# Surrogate-model predictions for possibly hypothetical materials (not calculations)

ML-r2SCAN+rVV10 run on ZrSiS–monolayer MoSSe (Se side down) interface finished: unrelaxed work of separation W_sep = 0.30 J m⁻²